Approximate values: calculated results with some random noise added.

When the SnSe/MoSeS vdW heterojunction is treated with approximate r²SCAN+rVV10 with HSE06 band edges, the electron barrier from the lower sheet into the upper is 1.22 eV.
What does approximate r2SCAN give for the vacancy formation energy of diffusion of Mo-site Ga via Mo vacancies in Mo? about 2.95 eV.
For F solute in Co at 700 K, the free energy of segregation to grain boundaries at the approximate r2SCAN level of theory is -1.7 eV.
Next is Cr migration by the interstitial mechanism in SiGe (F-43m, ordered zinc-blende, charge +1, unpaired electrons: 5), where approximate HSE06 puts the migration barrier (in all three dimensions) at 0.86 eV.
The table lists the approximate PBE0 binding energy (positive if they attract) (C_N(0) + H_i(+1) → C_N–H_i(+1)) for H at an interstitial site adjacent to C at the N position (H_i–C_N) in AlN as 0.8 eV.
The approximate r2SCAN migration barrier (in all three dimensions) for diffusion of Si-site Se via Si vacancies in Si (singly positive, unpaired electrons: 1) (remark: The lowest form's or the saddle's largest moves, in the smaller cell and then in HSE06, add up to over 0.8 Å, so HSE06's value is less sure) is about 1.79 eV.
The approximate r2SCAN value of the binding energy (positive if they attract) (Ba_Hf(-2) + Ti_Hf(0) → Ba_Hf–Ti_Hf(-2)) for Ti at the Hf position adjacent to Ba at the Hf position (Ti_Hf–Ba_Hf) in m-HfO2 is 1.07 eV.
Within approximate r2SCAN, the migration barrier (within the (0 0 1) plane) for migration of the Br interstitial in ordered zinc-blende InGaAs2 (singly negative) comes to about 0.37 eV.
The table lists the approximate r2SCAN transition level above valence band (+1/0) for B at the Ga position adjacent to B at the Ga position (B_Ga–B_Ga) in GaN as 0.24 eV.
According to approximate r2SCAN, the segregation energy at the deepest site for Si solute in Pd at 400 K equals -1.6 eV.
